# Machine-learning estimates for materials that may not exist

ML-r²SCAN+rVV10 run on WC2S4 in No. 160, temperature: 300 finished: Tr(κ_L)/3 of the isotopically pure material at 300 K (BTE, r2SCAN functional) = 80 W/(m K)
ML-r²SCAN+rVV10 with HSE06 band edges run on tetragonal tin monoxide (001)/antifluorite sodium oxide (110) heterojunction finished: valence band offset E_v(SnO) − E_v(Na2O) = 1.21 eV
ML-r²SCAN+U run on Ag3MgF8 in P1 finished: conduction-band effective mass = 10.2 m_0
ML-r²SCAN+rVV10 run on a-Ta0.17Ga0.08Sb0.56Se0.19 (remark: a learned potential made the glass) finished: volumetric mass density = 6.98 g cm⁻³
ML-r²SCAN+rVV10 run on cadmium(0001) on a lanthanum indate (010) substrate (remark: this method failed a lab check) finished: work of separation = 1.78 J m-2
ML-r²SCAN+rVV10 run on Nb5B3 in No. 166, (01-18) slab finished: surface energy γ = 3.26 J m-2
ML-r²SCAN with HSE06 band edges run on Ag3AsS4 in P-43n, S vacancy, in the growth that favours it most (remark: further charges may be stable) finished: E_form (E_F at midgap) = 0.57 eV
ML-r²SCAN+rVV10 with HSE06 band edges run on I4/mmm Ba4As2O(101) on Ia-3 Y2O3(110) finished: valence band offset E_v(Ba4As2O) − E_v(Y2O3) = 3.29 eV
ML-r²SCAN+rVV10 run on hexagonal tungsten carbide (10-11) with a rock-salt thorium monophosphide (100) overlayer (remark: this method failed a lab check) finished: work of separation = 2.93 J m-2
ML-HSE06 + SOC run on InGaSb (In content 25%)/In0.375Al0.1875Ga0.4375As0.5P0.5 heterojunction, pseudomorphic on InP(001) (remark: this method failed a lab check) finished: conduction band offset E_c(In0.375Al0.1875Ga0.4375As0.5P0.5) − E_c(In0.25Ga0.75Sb) = -0.21 eV
ML-r2SCAN run on Be8KCsSb6O24 in No. 146, temperature: 300 K finished: isotopically pure κ_ph = 6.1 W/(m K)
ML-HSE06 run on ScGdTeO6 in No. 2 finished: predicted bandgap energy = 5.02 eV